Surrogate-model predictions

Formula  Theory  Work of separation [J/m²]
Pm-3n Nb3Au(100) on C2/c Cu6Sn5(001)  ML-r²SCAN+rVV10  3.27